Crystal & Method & Remark & Material density [g/cm³] \\
\hline
amorphous AgAsTeS (atomic ratio Ag:As:Te:S = 38:33:11:18) & ML-r²SCAN+rVV10 & a learned potential made the glass & 6.34 \\
amorphous GeTeSe (atomic ratio Ge:Te:Se = 35:5:60) & ML-r²SCAN+rVV10 & a learned potential made the glass & 4.31 \\
amorphous ZnGeAsSe (atomic ratio Zn:Ge:As:Se = 21:31:23:25) & ML-r²SCAN+rVV10 & a learned potential made the glass & 5.01 \\
amorphous Ti43Fe35B22 & ML-r2SCAN & a learned potential made the glass & 5.68 \\
amorphous As63In22Zr15 oxide & ML-r²SCAN+rVV10 & a learned potential made the glass & 4.83 \\
amorphous Ge₁₉.₅Zr₉.₆Bi₅.₁O₆₅.₈ & ML-r²SCAN+rVV10 & a learned potential made the glass & 5.09 \\
amorphous ScTeS (atomic ratio Sc:Te:S = 35:39:26) & ML-r²SCAN+rVV10 & a learned potential made the glass & 4.46 \\
amorphous B₁₆.₂Si₁₅.₅Al₅.₂O₆₃.₁ & ML-r²SCAN+rVV10 & a learned potential made the glass & 2.09 \\
amorphous Hf₁₄.₁La₁₃Al₁₀O₆₂.₈ & ML-r²SCAN+rVV10 & a learned potential made the glass & 6.81 \\
amorphous GaGeS (atomic ratio Ga:Ge:S = 12:23:65) & ML-r²SCAN+rVV10 & a learned potential made the glass & 2.92 \\
amorphous Ta₁₉.₄Bi₁₂.₉O₆₇.₇ & ML-r²SCAN+rVV10 & a learned potential made the glass & 8.21 \\
amorphous P₁₆.₆Al₁₁.₇Hf₄.₂O₆₇.₅ & ML-r²SCAN+rVV10 & a learned potential made the glass & 3.29 \\